# Properties predicted by machine learning for known or invented materials

With ML-r2SCAN, we obtain for monoclinic KBiTe₂O₈ in C2/c a Young's modulus of 115 GPa.
With ML-r2SCAN+U, we obtain for rhombohedral Mg₁₁O₁₆ in R3̄m a Young's modulus of 173 GPa.
With ML-r2SCAN, we obtain for Pt6GaSn in Fm-3m a Young's modulus of 196 GPa.
With ML-r2SCAN+U+rVV10, we obtain for monoclinic LiCrI₄ in C2/m a Young's modulus of 26.1 GPa.
Calculations on orthorhombic Ra₂Ca₂₄Y₄MgNi₂ in Immm with ML-r2SCAN yield a Young's modulus of 24.3 GPa.
Calculations on tetragonal Sn₂BiTe in I4₁/amd with ML-r2SCAN+rVV10 yield a Young's modulus of 64 GPa.
Calculations on trigonal AgMgF₆ in P3̄1c with ML-r2SCAN yield a Young's modulus of 67 GPa.
With ML-r2SCAN, we obtain for La6HfMg3Al22 in C2/m a Young's modulus of 118 GPa.
Calculations on rhombohedral Ba₃GeTe₄ in R3m with ML-r2SCAN+rVV10 yield a Young's modulus of 36.9 GPa.
With ML-r2SCAN, we obtain for monoclinic Mn₅In₅Ni₁₈Pt₁₂ in Pm a Young's modulus of 194 GPa.
Calculations on orthorhombic Ge₂(PO₄)F in Ama2 with ML-r2SCAN yield a Young's modulus of 47.1 GPa.
Calculations on cubic Li₄Al₃Si₃O₁₂I in P4̄3n with ML-r2SCAN yield a Young's modulus of 90 GPa.